Estimated by a model fitted to DFT

Se on O's site next to interstitial K in HfO2 in Pca21 was studied in estimated HSE06 (remark: shallow levels aren't counted), where its (−1/−2) defect level above the top of the valence band equals 5.88 eV.

Within estimated HSE06, substitutional Na on the Hf site next to substitutional La on the Hf site in hafnon (hafnium(IV) silicate) (remark: shallow levels aren't counted) is found to have a (0/−1) defect level above the top of the valence band of 0.77 eV.

Substitutional vanadium on the C site next to substitutional Be on the Si site in 4H-carborundum in #186 was studied in ML-estimated HSE06 (remark: shallow levels aren't counted), where its (0/−1) defect level above the top of the valence band equals 1.3 eV.

Within surrogate HSE06, substitutional Ga on the O site next to substitutional Be on the Y site in cubic yttrium sesquioxide in #206 (remark: shallow levels aren't counted) is found to have a (+4/+2) defect level above the top of the valence band of 2.03 eV.